However they are worded, all statements below give machine-learned estimates of the named method's results, not calculations or measurements. Some random noise has been added.

[ML-HSE06] The trap binding energy (last interstitial only, all species neutral, positive if trapped) for a vacant site bordered by one Zn in substitutional positions in diamond cubic Si (Fd-3m) after capturing the Pd interstitial is about 3.8 eV.
The ML-HSE06 functional places the capture energy (drop in energy on adding one neutral interstitial to the neutral cluster) for the complex formed when a single B interstitial joins a complex of one vacancy and two B on adjoining lattice sites in diamond-cubic germanium (Fd3̄m, #227) at 5.15 eV.
As for diamond cubic elemental silicon containing an interstitial Ru atom attached to a dopant-vacancy complex of composition Bi2V, the interstitial trapping energy (energy before capture minus energy after, neutral charge states throughout) with ML-HSE06 comes out at 2.49 eV.
Using ML-HSE06, we find that the E_bind (> 0 is attractive) for neutral pair from neutral constituents for the La_Si–Nb_i complex in zinc blende Si0.5Ge0.5 (alloy in an ordered configuration) is 2.1 eV.
As for a vacancy decorated with one Mg and one Te on adjacent substitutional sites in diamond-cubic Ge (Fd-3m) (remark: all defects neutral), the cumulative binding energy with ML-HSE06 comes out at about 4.00 eV.
For the total cluster binding energy for a vacancy whose nearest neighbours include one Mg and two Zn in Si-I (remark: all defects neutral), the ML-HSE06 value is about 5.8 eV.
In the case of Si (silicon) containing a single Zn interstitial attached to a single As3V defect, the sequential binding energy (energy with which the preformed neutral cluster holds one further neutral interstitial) from ML-HSE06 is 4.4 eV.
Applied to the Be2BiV complex in diamond-cubic Ge (Fd-3m), ML-HSE06 gives the total neutral-cluster binding energy as about 3.3 eV.
